Estimated by a model fitted to DFT

Task: estimate the ML-estimated HSE06 result for a Sc atom occupying a Mg site beside C in place of one O atom in rock-salt MgO (remark: shallow levels aren't counted).
Answer: +3/+2 thermodynamic level (from VBM) 1.72 eV

Q: What does estimated HSE06 give for the La_Hf-Cu_i complex in Hf0.5Zr0.5O2 in hafnia's polar orthorhombic form, with Hf and Zr in alternate (001) planes?
A: The equilibrium binding energy at the conduction band's bottom is 0.33 eV.

Task: estimate the ML-HSE06 result for Re_Al with a neighbouring V_Al carrying total charge -2 in Al2O3 in R-3c (corundum).
Answer: activation energy for migration 2.93 eV

Q: What does ML-predicted r2SCAN give for Be on Ni moving with a neighbouring V_Ni in Ni in Fm-3m (fcc)?
A: The migration energy is 1.03 eV.

Q: What does surrogate HSE06 give for Te(O) diffusing via V(O) in charge state 0 in SnO2 in P42/mnm (rutile)?
A: The energy barrier for diffusion (excluding formation) is 3.28 eV.

Task: estimate the estimated r2SCAN result for the F interstitial [-1] in GaSb in F-43m (zinc-blende).
Answer: migration energy 0.97 eV

Task: estimate the ML-estimated HSE06 result for N on the O site paired with a Ti_In substitution in bixbyite In2O3.
Answer: association energy for N_O(-1) + Ti_In(+1) → N_O–Ti_In(0) 0.55 eV

Task: estimate the ML-predicted HSE06 result for Mg substituting for Y adjacent to the Si-on-Y substitution in cubic Y2O3 in Ia-3.
Answer: stabilization energy of the pair in Mg_Y(-1) + Si_Y(+1) → Mg_Y–Si_Y(0) 0.6 eV

Q: What does ML-estimated HSE06 give for a sulfur vacancy beside arsenic replacing a sulfur atom in cubic ZnS?
A: The neutral binding energy is 0.94 eV.

Q: What does estimated r2SCAN give for Mn_Si + V_Si complex in CoSi2 (fluorite-type)?
A: The activation energy for migration is 1.89 eV.

Q: What does ML-estimated HSE06 give for a Li atom at an interstitial site beside a F atom occupying a N site in wurtzite GaN in P63mc?
A: The association energy for F_N(0) + Li_i(+1) → F_N–Li_i(+1) is 0.44 eV.

Q: What does ML-HSE06 give for one Li atom in place of a host Ga atom and Na at a site normally held by Ga on neighbouring sites in monoclinic Ga2O3?
A: The fixed-charge binding energy (q = 0) is 2.17 eV.

Task: estimate the ML-r2SCAN result for W migration by the interstitial mechanism in ZrO2 in P21/c (monoclinic, charge 0).
Answer: migration barrier 2.79 eV

Task: estimate the ML-predicted HSE06 result for the 0 state of Ge_int in ZnTe (zinc-blende).
Answer: rate-limiting migration barrier 0.54 eV

Task: estimate the ML-estimated HSE06 result for Bi on C's site next to Cu on C's site in cubic diamond (C).
Answer: fixed-charge binding energy (q = -1) 4.95 eV

Q: What does ML-HSE06 give for vacancy-mediated S diffusion in Si2N2O in Cmc21 (orthorhombic, on N's site, paired with a vacancy of N, charge +4)?
A: The long-range migration barrier is 3.48 eV.

Q: What does estimated HSE06 give for a H interstitial beside a Cr interstitial in 2H-WSe2 in P63/mmc?
A: The binding energy of the complex formed via Cr_i(+2) + H_i(+1) → Cr_i–H_i(+3) is -0.61 eV.

Q: What does estimated HSE06 give for Hf at a site normally held by Si next to Li occupying one Si site in α-quartz SiO2 in P3221?
A: The binding energy (positive if they attract) (Hf_Si(0) + Li_Si(-3) → Hf_Si–Li_Si(-3)) is 0.42 eV.

Q: What does ML-HSE06 give for Be on Hf's site next to Sc on Hf's site in monoclinic HfO2 in P21/c?
A: The binding energy (positive if they attract) (Be_Hf(+1) + Sc_Hf(0) → Be_Hf–Sc_Hf(+1)) is 1.01 eV.

Task: estimate the ML-predicted HSE06 result for the Cl_O-N_O complex in rhombohedral LaAlO3 in R-3c.
Answer: energy lowering upon pairing, Cl_O(+1) + N_O(0) → Cl_O–N_O(+1) 0.2 eV

Task: estimate the ML-HSE06 result for the Al_Sc-Sr_Sc complex in bixbyite Sc2O3.
Answer: energy lowering upon pairing, Al_Sc(0) + Sr_Sc(-1) → Al_Sc–Sr_Sc(-1) 0.38 eV

Task: estimate the ML-estimated HSE06 result for a nearest-neighbor pair of an extra, interstitial Li atom and a La atom occupying an In site in crystalline InGaZnO4, with Ga and Zn ordered in rows.
Answer: binding energy (positive if they attract) (between neutral defects) 0.1 eV

Task: estimate the ML-estimated HSE06 result for F substituting for Si with substitutional Cl on the C site as its nearest neighbour in 4H-SiC (remark: shallow levels aren't counted).
Answer: +1/0 ionization level above the VBM 1.53 eV

Task: estimate the ML-HSE06 result for one Ga atom in place of a host As atom as a nearest neighbour of F on the As sublattice in zinc-blende GaAs in F-43m.
Answer: energy gain upon F_As(+2) + Ga_As(-2) → F_As–Ga_As(0) 1.41 eV

Task: estimate the surrogate r2SCAN result for the Zr_Be-V_Be pair in the -2 charge state in wurtzite BeO.
Answer: migration barrier 2.37 eV

Task: estimate the ML-estimated r2SCAN result for migration of interstitial Au in InP in F-43m (zinc-blende, charge +1).
Answer: migration barrier 0.65 eV

Q: What does surrogate HSE06 give for the nearest-neighbour configuration of interstitial H and Cd on the Ca sublattice in fluorite CaF2?
A: The stabilization energy of the pair in Cd_Ca(0) + H_i(+1) → Cd_Ca–H_i(+1) is 0.37 eV.

Task: estimate the ML-predicted HSE06 result for C migration by the interstitial mechanism in Si3N4 in P63/m (β-phase, charge 0).
Answer: hopping barrier for long-range diffusion 1.17 eV

Q: What does estimated HSE06 give for substitutional P on the Si site next to one Au atom in place of a host Ge atom in zinc-blende SiGe in F-43m (an ordered alloy)?
A: The complex binding energy for total charge -1 is 1.11 eV.

Task: estimate the ML-HSE06 result for interstitial Na diffusion in LiTaO3 in R3c (rhombohedral, charge +1).
Answer: diffusion barrier 1.63 eV

Task: estimate the ML-HSE06 result for I on Te's site next to Sn on Cd's site in zinc-blende CdTe (remark: shallow levels aren't counted).
Answer: +3/+1 level relative to the VBM 0.34 eV

Task: estimate the estimated HSE06 result for the P-on-In substitution and substitutional N on the As site side by side in CuAu-I ordered InGaAs2 (an ordered alloy).
Answer: pair binding energy for a Fermi level at the valence band's top -0.17 eV